Formula; Space group; Method; Isotopically pure average lattice thermal conductivity at room temperature (r2SCAN, BTE) [W/(m·K)]
LiTaSeS; P63mc; ML-r²SCAN; 11.8
AcTa7O19; P-6c2; ML-r²SCAN; 2.10